# Neural-network predictions

ML-r²SCAN run on Ca3BaGe10O6N12 (P-1, No. 2) finished: effective mass (holes) = 4.4 m0
ML-r2SCAN+rVV10 run on C18Li36Cl4N8O6Pt (P-1) finished: effective mass (holes) = 4.8 m0
ML-r²SCAN run on PtRuF6 (C2/m, No. 12) finished: effective mass (holes) = 4.3 m0
ML-r²SCAN run on CuZn4K6F19 (I-4m2, No. 119) finished: effective mass (holes) = 2.52 m0
ML-r2SCAN+rVV10 run on C13H10N4O (Pbcm) finished: effective mass (holes) = 5.4 m0
ML-r2SCAN+rVV10 run on C24H32CuN2O10 (P-1, No. 2) finished: effective mass (holes) = 21.3 m0
ML-r2SCAN+rVV10 run on Sn5Cu2SrTe7 (R3m, No. 160) finished: effective mass (holes) = 0.36 m0
ML-r2SCAN+rVV10 run on CsRb2YSn3Cl12 (P312) finished: effective mass (holes) = 1.74 m0
ML-r2SCAN+U run on IrCrSbO6 (P42nm, No. 102) finished: effective mass (holes) = 3.3 m0
ML-r²SCAN run on BiScCdO6 (P-31c, No. 163) finished: effective mass (holes) = 3.5 m0
ML-r²SCAN run on Na2UTe2O10 (C2/m) finished: effective mass (holes) = 4.4 m0
ML-r2SCAN+rVV10 run on TiGaBa2Te5 (Cmc21, No. 36) finished: effective mass (holes) = 3.5 m0
ML-r2SCAN+U run on MgCoPS5H (Pnma, No. 62) finished: effective mass (holes) = 2.92 m0
ML-r2SCAN+rVV10 run on RbNaCa2Br6 (R3) finished: effective mass (holes) = 7.4 m0
ML-r2SCAN+rVV10 run on (H3O)Cl·H2O (P21/c, No. 14) finished: effective mass (holes) = 5.4 m0
ML-r2SCAN+rVV10 run on NpPbAg2Cl8 (P-1, No. 2) finished: effective mass (holes) = 2.41 m0
ML-r2SCAN+U run on VCaSrO2Br2 (I4mm, No. 107) finished: effective mass (holes) = 18.3 m0
ML-r2SCAN+U run on FeLiGeO4 (Imma, No. 74) finished: effective mass (holes) = 2.25 m0
ML-r2SCAN+U run on MoZnKF6 (Imma, No. 74) finished: effective mass (holes) = 6.1 m0
ML-r²SCAN run on AlSb2P4H3O13 (P21, No. 4) finished: effective mass (holes) = 3.7 m0
ML-r2SCAN+U run on V4OF11 (P-1, No. 2) finished: effective mass (holes) = 9.2 m0
ML-r²SCAN run on Bi2Ag3TlO6 (C2/m, No. 12) finished: effective mass (holes) = 1.72 m0
ML-r2SCAN+U run on ZnSbTiP3O12 (R3c, No. 161) finished: effective mass (holes) = 5.2 m0
ML-r2SCAN+rVV10 run on Y2CaSe4 (Cmcm, No. 63) finished: effective mass (holes) = 0.85 m0
ML-r²SCAN run on Ce3Tb2PoO11 (P-1, No. 2) finished: effective mass (holes) = 3.04 m0
ML-r2SCAN+U run on PdSi2O6 (Pnnm) finished: effective mass (holes) = 2.71 m0
ML-HSE06 with spin-orbit coupling where it matters, averaged at 300 K, over all directions run on CdRb2K2Cs2TeP2 (C2, No. 5) finished: ⟨mh*⟩ (HSE06) = 2.39 m0
ML-r2SCAN+rVV10 run on Lu2Gd2BaRb3O7N (Cm, No. 8) finished: effective mass (holes) = 2.99 m0
ML-r²SCAN run on Pt2SrBaO6 (P21/m, No. 11) finished: effective mass (holes) = 3.11 m0
ML-r2SCAN+rVV10 run on KAl2InS4 (Cmce) finished: effective mass (holes) = 1.14 m0
ML-r2SCAN+rVV10 run on Tl2SiSe3 (P-1, No. 2) finished: effective mass (holes) = 0.87 m0
ML-r²SCAN run on Mg5ZrZn3O10 (P1) finished: effective mass (holes) = 2.51 m0